Formula & Space group & Theory & G-modulus [GPa] \\
\hline
Au$_{2}$Cu$_{3}$Pd$_{3}$ & Pmmm & ML-r2SCAN & 47 \\
Si$_{10}$N$_{13}$ & C2/m & ML-r2SCAN & 118 \\
Mo$_{2}$Tl$_{3}$Br$_{2}$Cl$_{3}$F$_{5}$ & Pm & ML-r2SCAN & 6 \\
Zr$_{2}$NTe & R3m & ML-LDA & 82 \\